| Crystal | Symmetry | Theory | Remark | Result |
|---|---|---|---|---|
| cubic Sc3PdN | Pm-3m | ML-DFT-r2SCAN | - | bulk modulus 126 GPa |
| tetragonal Ca9Zn3Si10As8P12 | I-4 | ML-r²SCANh | - | static relative permittivity 18 |
| cubic Ag13GePb2Br19 | I-43d | ML-r²SCAN+rVV10 | - | bulk modulus 35 GPa |
| tetragonal La4In3SbO8 | I4/mmm | ML-DFT-r2SCAN | - | bulk modulus 79 GPa |
| (Ta2O5)0.94(Al2O3)0.06 glass | - | ML-DFT-r2SCAN | a learned potential made the glass | dielectric constant κ (static) 18 |
| tetragonal HfSiO4(101)/trigonal Sm2O2Se(01-11) heterointerface | - | ML-r²SCAN+rVV10 with HSE06 band edges | 4f levels left out | hole barrier from HfSiO4 into Sm2O2Se -2.4 eV |
| monoclinic LiYb2Cl5 | C2/c | ML-DFT-r2SCAN | - | ΔE_f -2.5 eV per atom |
| Si43Sb53P4 glass (at.%) | - | ML-r²SCAN+rVV10 | a learned potential made the glass | formation energy per atom 0.2 eV per atom |